Surrogate-model predictions

RuP2 (010)/MgTi2O5 (001) by estimated r2SCAN+rVV10 → work of separation 0.83 J/m²
P4mm BaTiO3(100) on Pm-3m KZnF3(110) by estimated r2SCAN+rVV10 → work of separation 0.98 J/m²
Mg2Si (110)/Mg2Ge (110) by estimated r2SCAN+rVV10 → work of separation 2.03 J/m²
Fd-3m LaNi2(100) on Pnma Ru2Si(010) by estimated r2SCAN+rVV10 → work of separation 3.56 J/m²
Ti3SiC2 (0001)/Pd4Se (001) by estimated r2SCAN+rVV10 → work of separation 5.09 J/m²
Pm-3m ThRh3(110) on R-3m Bi(0001) by estimated r2SCAN+rVV10 → work of separation 2.68 J/m²
TiGa3 (001)/Yb (100) by estimated r2SCAN+rVV10 → work of separation 2.33 J/m²
ZnO2H2 (001)/BaBr2 (100) by estimated r2SCAN+rVV10 → work of separation 0.88 J/m²